Learned estimates of DFT results for real and hypothetical materials:

With ML-r2SCAN+rVV10 with HSE06 band edges, we obtain for BaS (100) deposited on RbCaF3 (100) a band offset VBM(BaS) − VBM(RbCaF3) of 4.37 eV.